Estimates, from a fitted model

For each compound: ML-estimated formation enthalpy [eV/atom]; ML-estimated thermal conductivity [W m⁻¹ K⁻¹]; ML-estimated fusion temperature [K]
Li2GeS3: -1.0 4.2 1013
SrFeIn2Al12Ru: -0.24 14 1228
Sm(BiO2)3: -1.9 1.1 1424
GaNbS4: -1.0 2.3 1265
NbAl1.5Cu0.5 (P63/mmc): -0.46 30 1829
Ag0.7Sb0.3: 0.00 25 884
CeSn2: -0.68 11 1514
RbAs2VO8: -1.8 2.1 1022
Cs6NaTb2F13: -3.5 0.70 1084
Sr5Ru2: 0.04 3.1 968
Li2InPtBrO4: -1.5 2.6 1320
Si3As5 (I4/mcm): -0.11 10 1048
SmTe2: -1.4 17 1664
Ni0.513Y0.3Al2.162N4: -1.1 10 1880
Mn2.78Fe0.22O4: -2.0 4.3 1718
LuOF: -4.2 5.7 2412
SrSiF6: -3.8 2.7 886
Mn3ZnHg6Se9S: -0.49 0.56 1052
Sc3Au4: -0.8 23 1697
RbAg2I3: -0.78 0.16 631
Ge3N5: -0.02 49 1441
MgN6: 0.21 5.2 590
SeI4: 0.03 0.62 382
KN2: -0.14 4.9 684